Estimated by a model fitted to DFT

Pm-3m HoHg(100) on R-3c LaCuO3(11-20) was studied in estimated r2SCAN+rVV10, where its work of separation W_sep equals 5.95 J m-2.
NbAu2(10-11) (P6/mmm) on top of ZrRu(110) (Pm-3m) was studied in estimated r2SCAN+rVV10, where its work of separation W_sep equals 3.93 J m-2.
Within estimated r2SCAN+rVV10, NbIr(110) (P4/mmm) on top of platinum(111) (Fm-3m) is found to have a work of separation W_sep of 5.36 J m-2.
yttrium fluoride (111) with a titanium(0001) overlayer was studied in estimated r2SCAN+rVV10 (remark: this method failed a lab check: a work of adhesion's change between two substrates), where its work of separation W_sep equals 1.34 J m-2.
barium titanate (100) (P4mm) on top of SrZn2As2(10-11) (P-3m1) was studied in estimated r2SCAN+rVV10, where its work of separation W_sep equals 1.22 J m-2.
YAg(100) (Pm-3m) on top of indium phosphide (100) (F-43m) was studied in estimated r2SCAN+rVV10 (remark: this method failed a lab check: work of separation), where its work of separation W_sep equals 3.16 J m-2.
Within estimated r2SCAN+rVV10, P63/mmc Ta4AlC3(0001) on P63mc BeO(0001)A (remark: this method failed a lab check: work of separation) is found to have a work of separation W_sep of 2.88 J m-2.
Within estimated r2SCAN+rVV10, P63/mmc MnTe(0001) on F-43m BeS(111)B is found to have a work of separation W_sep of 0.41 J m-2.
Within estimated r2SCAN+rVV10, Au(001) on Ti2N(101) (anti-rutile structure) (remark: this method has passed no lab check, and failed one on pairs that react) is found to have a work of separation W_sep of 3.2 J m-2.
trinickel phosphide (110) (I-4) on top of thallium bismuth sulfide (10-14) (R-3m) was studied in estimated r2SCAN+rVV10 (remark: this method failed a lab check: work of separation), where its work of separation W_sep equals 1.35 J m-2.
Within estimated r2SCAN+rVV10, neodymium hexaboride (111) (Pm-3m) on top of trinickel boride (010) (Pnma) is found to have a work of separation W_sep of 3.58 J m-2.
HfW2(111) (Fd-3m) on top of dimolybdenum carbide (010) (Pbcn) was studied in estimated r2SCAN+rVV10, where its work of separation W_sep equals 5.54 J m-2.
Fm-3m TbTe(100) on Pm-3m SmRh(100) was studied in estimated r2SCAN+rVV10, where its work of separation W_sep equals 1.96 J m-2.
Within estimated r2SCAN+rVV10, Nb3Pt(111) (Pm-3n) on top of copper(I) chloride (111)A (F-43m) (remark: this method failed a lab check: work of separation) is found to have a work of separation W_sep of 2.66 J m-2.
Within estimated r2SCAN+rVV10, molybdenum digermanide (001) (Pnma) on top of magnesium(10-10) (P63/mmc) is found to have a work of separation W_sep of 2.16 J m-2.
I4/mcm Ni2B(110) on Pm-3m Po(100) was studied in estimated r2SCAN+rVV10, where its work of separation W_sep equals 2.35 J m-2.